Machine-learning estimates for known or invented materials (not calculations).

Compound; Symmetry; Theory; Predicted band gap [eV]
Sc2Hf5TaN8; I4/mmm, No. 139; ML-r2SCAN; 0.00
ZrPdIn; P6_3/mmc, No. 194; ML-r2SCAN; 0.00
Mg5AlZnCu10; C2/m, No. 12; ML-r2SCAN; 0.00
Cr6SnMo2Pb3O28; P-31c, No. 163; ML-r2SCAN+rVV10; 1.27